Machine-learning estimates for possibly hypothetical materials:

Calculations on Gd2O3(110) on top of Nb5Ge3(110) with ML-r²SCAN+rVV10 (remark: this method failed a lab check) yield a work of separation of 2.19 J/m².